Compound	Symmetry	Case	Theory	Remark	Result
orthorhombic ZrO2(100) deposited on orthorhombic Mg2PN3(100)	-	-	ML-r2SCAN+rVV10 with HSE06 band edges	-	valence band step from Mg2PN3 to ZrO2 -1.99 eV
SrCd2O3	Cmcm	neutral oxygen vacancy, O-rich regime	ML-HSE06	-	defect formation enthalpy ΔHf 2.90 eV
cubic K2Te(110)/orthorhombic Sb2S3(100) stack	-	-	ML-r2SCAN+rVV10	this method failed a lab check	work of separation W_sep 0.38 J/m^2
GeO2(100) (rutile structure) covered by Cr(110)	-	-	ML-r2SCAN+rVV10	this method failed a lab check	work of separation W_sep 2.85 J/m^2
Ni3Sb–AlGaN2(10-10) interface	-	-	ML-r2SCAN with HSE06 band edges	this method failed a lab check	electron barrier height 2.05 eV
Rb2KBi2Cl9	P2_12_12_1	-	ML-r2SCAN+rVV10	-	CBM effective mass 1.24 mₑ
Ba3Sr3Ga4As8	P1	-	ML-r²SCAN	-	ε∞ (r2SCAN) 9.6
Ba3TaCu3Si4Te5	P-1	tellurium antisite on the copper site, in the growth regime where the defect forms most readily	ML-r2SCAN with HSE06 band edges	further charges may be stable	formation energy for EF in the middle of the band gap 2.14 eV